Surrogate-model predictions

ML-predicted r2SCAN+rVV10 run on Cu (100) [Fm-3m] on a Cu2SnTe3 (101) [Imm2] substrate finished: work of separation per unit area = 1.7 J/m2